# Approximate values from a learned model (not first-principles results)

ML-r2SCAN+D4 predicts that Bi₂PtO₄ (Cmce) has a mass per unit volume of 10.6 g/cm^3.
ML-DFT-HSE06 predicts that CaRhF₆ (R3̄m) has a refractive index n of 1.615.
ML-DFT-r2SCAN predicts that Mg₅Al₃Fe₆Co₆Pd₆Au₆ (P4̄m2) has a normalized volume derivative of the magnetic moment, (V/M)(dM/dV) of 0.43.
ML-DFT-r2SCAN gives KPdHfF7 (Pnna) a mass per unit volume of 5.17 g/cm^3.